Predictions of a model fitted to DFT for known or invented materials:

| Formula | Space group | Theory | Remark | Result |
|---|---|---|---|---|
| rhombohedral C3Sc2O9 | #167 | ML-DFT (r2SCAN) | - | hole mass 3.9 m_e |
| a-Si-Al-Ta-B-O-N (cation ratio Si:Al:Ta:B = 50:23:18:9, N/(N+O) = 0.15) | - | ML-r²SCAN+rVV10 | a learned potential made the glass | density 3.68 g/cm³ |